# Approximate values from a learned model for known or invented materials (not first-principles results)

When Sn3NiRh4 (space group I4/mmm) is calculated with ML-r²SCAN, the stiffness matrix element C13 is 154 GPa.

When BaTiCuAs2 (space group I-4m2) is calculated with ML-r²SCAN, the Debye temperature is 269 K.

We ran ML-r²SCAN on YOsO4 (space group P21/c) and found that its normalized volume derivative of the magnetic moment, (V/M)(dM/dV) is 0.35.

We ran ML-r²SCAN on Fe3SeIn2 (space group P6/mmm) and found that its average interband ε₂ between 800 and 2500 nm is 31.4.